1. amorphous Se35Ta65: ML-r²SCAN+rVV10 (remark: a learned potential made the glass) formation energy -0.39 eV/atom
2. Na2NiMnO4 (P2/m): ML-GW (G₀W₀@r²SCAN) predicted band gap 1.92 eV
3. C2Pd9Pt4Ir2Te30 (P1): ML-DFT-r2SCAN bulk modulus 49.9 GPa
4. Pmc21 InGaN2(100) [wurtzite (11-20)] on Fm-3m GeTe(110): ML-r²SCAN+rVV10 (remark: this method failed a lab check) work of separation 1.25 J/m²